Neural-network predictions for possibly hypothetical materials (not simulated directly).

(12-1) monoclinic Bi2(CO3)3 surface [Cm] | an ML model of the study of adsorption in HSE06 (starting from r2SCAN's structures) | adsorption energy of F by HSE06 1.76 eV
β-Al1.5Ga0.5O3/β-AlGaO3 on β-Al1.25Ga0.75O3(−201) | an ML model of a dielectric-dependent hybrid with spin–orbit coupling (remark: this method failed a lab check) | hole barrier from the first layer into the second -0.19 eV